Properties predicted by machine learning for known or invented materials

Q: What does ML-r2SCAN+rVV10 give for Ni(111)/Si-terminated V3Si(111) (remark: this method failed a lab check)?
A: The work of interfacial separation per unit area is 4.28 J/m^2.

Task: estimate the ML-PBEsol result for GeCo2P2 (space group I4/mmm, no. 139).
Answer: resistivity ρ at 300 K 17.0 micro-ohm cm

Q: What does ML-r2SCAN give for NbZrSi2 (space group P312, no. 149)?
A: The estimated energy gap is 0.00 eV.

Q: What does ML-r2SCAN give for RbTlS2O8(11-20) (space group R32, no. 155) (from the bulk band edges)?
A: The ionization potential (IP) is 8.53 eV.

Q: What does ML-r2SCAN give for the (001) surface of Sr3O2 (space group P4/nmm)?
A: The specific surface energy is 0.41 J/m^2.

Q: What does ML-r2SCAN+rVV10 with HSE06 band edges give for Cu(111) on Si3N4(10−10) (β-silicon nitride structure)?
A: The Schottky barrier height for electrons is 3.70 eV.

Task: estimate the ML-r2SCAN+rVV10 with HSE06 band edges result for a film of Pm-3m CsHgF3(110) on P-4m2 HgCdTe2(100) [zincblende (110)].
Answer: band offset VBM(CsHgF3) − VBM(HgCdTe2) -1.90 eV

Q: What does ML-TASK give for ZnBeSi2N4 (space group I-4)?
A: The estimated energy gap is 4.62 eV.

Q: What does ML-r2SCAN give for AuNi2Ce(210) (space group Fm-3m, no. 225)?
A: The WF is 3.23 eV.

Q: What does ML-r2SCAN+D3 give for a-Ge39Se35As16Si10 (remark: a learned potential made the glass)?
A: The estimated bandgap energy with band tails omitted is 1.35 eV.

Task: estimate the ML-HSE06 result for a tellurium interstitial in AgYTe2 (space group P212121, no. 19) (remark: further charges may be stable).
Answer: ε(0/-1) − E_v 1.13 eV

Task: estimate the ML-HSE06 result for SnSiAs2(11-2) (space group P2/m, no. 10) (from the bulk band edges).
Answer: ionization potential (IP) 5.21 eV

Q: What does ML-r2SCAN+rVV10 with HSE06 band edges give for Ce(001)/corundum-structured Ga2O3(0001)?
A: The Schottky barrier height for electrons is 0.31 eV.

Task: estimate the ML-r2SCAN+U result for NiZn2O4 (space group P4122, no. 91).
Answer: CBM effective mass 2.24 mₑ

Task: estimate the ML-r2SCAN+rVV10 result for a-Si0.64Ca0.36O0.62N0.68 (remark: a learned potential made the glass).
Answer: Young's modulus 118 GPa

Q: What does ML-LDA give for IrNbZr2(110) (space group P42/mmc, no. 131)?
A: The specific surface energy is 2.39 J/m^2.

Q: What does ML-r2SCAN+rVV10 with HSE06 band edges give for the Fm-3m Pd(100)/P63/mmc AgCoO2(0001) contact (remark: this method failed a lab check)?
A: The Schottky barrier height for electrons is 1.62 eV.

Q: What does ML-r2SCAN give for Y in W at 450 K?
A: The grain boundary segregation free energy is -1.87 eV.

Task: estimate the ML-HSE06 result for substitutional phosphorus on the oxygen site in BAsO4 (space group P3121, no. 152) (remark: further charges may be stable).
Answer: ε(0/-1) − E_v 4.25 eV

Q: What does ML-r2SCAN give for the (201) surface of HfTaWB2 (space group P4/mbm)?
A: The WF is 4.41 eV.

Task: estimate the ML-r2SCAN result for crystalline Ru3Ti on amorphous HfO2 (remark: a learned potential made the glass; this method failed a lab check).
Answer: effective metal work function 4.26 eV

Task: estimate the ML-r2SCAN+rVV10 result for the Pnma ZrPtGe(001)/Fd-3m Si(100) interface, fit 2 (remark: this method failed a lab check).
Answer: interface separation energy 2.91 J/m^2

Task: estimate the ML-r2SCAN result for amorphous Si88Al12 oxynitride with 30% N (remark: a learned potential made the glass).
Answer: form. energy -2.27 eV per atom

Task: estimate the ML-r2SCAN result for IrAgCaF6 (space group P-31c, no. 163) (at 300 K).
Answer: lattice thermal conductivity without isotope scattering 1.19 W m-1 K-1

Task: estimate the ML-r2SCAN+rVV10 result for a-ZnO-SiO2 (36 mol% SiO2, balance ZnO) (remark: a learned potential made the glass).
Answer: energy of formation from the elements -2.21 eV per atom

Q: What does ML-r2SCAN give for a dilute Si solute in Cu (space group Fm-3m, no. 225)?
A: The enthalpy of dissolution of the solute from its elemental form is -0.22 eV.

Q: What does ML-r2SCAN give for AlIn7Mg4(01-11) (space group P-3m1, no. 164)?
A: The WF is 3.86 eV.

Q: What does ML-r2SCAN+D3 give for a-Se59Ga37Si4 (remark: a learned potential made the glass)?
A: The estimated bandgap energy with band tails omitted is 2.02 eV.

Q: What does ML-r2SCAN give for I in Rh at 800 K?
A: The grain boundary segregation free energy is -1.29 eV.

Q: What does ML-r2SCAN on a learned potential's paths give for magnesium hopping between interstitial positions in Ni3Mg9La (space group C2/m, no. 12) (path: the easiest)?
A: The barrier height for migration is 0.11 eV.

Task: estimate the ML-r2SCAN result for TaN on top of a-HfSiO4 (remark: a learned potential made the glass; this method failed a lab check).
Answer: effective metal work function 4.20 eV

Q: What does ML-r2SCAN+rVV10 give for amorphous Y64Ni36 oxide (remark: a learned potential made the glass)?
A: The volumetric mass density is 5.33 g/cm³.